Estimates from a network trained on simulations for known or invented materials (not calculations).

We ran ML-HSE06 on a learned potential's paths on samarium vacancy (V_Sm) diffusion in SmSc3Se6 (samarium scandium selenide) (P21/m, no. 11) (ion charge: 3, path: the easiest) and found that its E_mig is 1.46 eV.

We ran ML-r2SCAN on amorphous SiO2/HfO2 with an oxide layer of 50% Ba and 50% Pa (remark: a learned potential made the glass; this method failed a lab check; the HfO2 is largely crystalline) and found that its threshold voltage shift is -0.688 V.

When C13H9MgNO5 (Imma, no. 74) is calculated with ML-r2SCAN+rVV10, the effective mass of holes is 6.7 m_0.

When the Sm-Rh-Sn compound SmRh2Sn2 (I4/mmm, no. 139) is calculated with ML-r2SCAN, the bulk modulus B is 116 GPa.

When Sr2Ge2S5 (P21/c, no. 14) is calculated with ML-r2SCAN (remark: without LO-TO splitting), the top zone-centre optical mode is 412 cm⁻¹.

We ran ML-r2SCAN with hybrid band edges on the a-Al0.8Ba0.2O1.02N0.25/GaN heterojunction (remark: a learned potential made the glass; this method failed a lab check) and found that its conduction band offset (Al0.8Ba0.2O1.02N0.25 relative to GaN) is 2.00 eV.

When an YAg/BAs (110) Schottky junction is calculated with ML-r2SCAN with HSE06 band edges (remark: this method failed a lab check), the Schottky barrier to the conduction band is 1.45 eV.

When the (112) surface of CaPdF4 (I4/mcm) is calculated with ML-r2SCAN, the surface energy γ is 0.75 J m⁻².

When the Ba5Te5S9O6 (011) surface (Pnma, no. 62) (from the bulk band edges) is calculated with ML-r2SCAN, the valence band maximum below the vacuum level is 4.98 eV.

When Cu (111)/rock salt-structured BaO (110) is calculated with ML-r2SCAN+rVV10 (remark: this method failed a lab check), the separation work is 1.04 J m⁻².

We ran ML-HSE06 on CaHg2Se2S (Cmc21) and found that its predicted bandgap energy is 1.59 eV.

We ran ML-r2SCAN on GdIn31O48 (gadolinium indium oxide) (P2, no. 3) and found that its effective mass of holes is 5.9 m_0.

We ran ML-DD-RSH-CAM with spin-orbit coupling on BeSrSiO4 (P4122, no. 91) and found that its predicted bandgap energy is 8.47 eV.

We ran an ML model of a dielectric-dependent hybrid + spin-orbit coupling on the β-In0.25Al0.75GaO3/β-Al1.25In0.5Ga0.25O3 interface, pseudomorphic on β-AlGaO3(010) (remark: this method failed a lab check) and found that its conduction band lineup (β-Al1.25In0.5Ga0.25O3 measured from β-Al0.75In0.25GaO3) is -0.18 eV.

When Sb2AsO5 (Cmc21) is calculated with ML-r2SCAN+rVV10, the heat of formation is -1.37 eV/atom.

We ran ML-DD-RSH-CAM on the N_O defect in AlSiO3 (P-31m, no. 162) (remark: further charges may be stable) and found that its ε(0/−1) − E_v is 3.63 eV.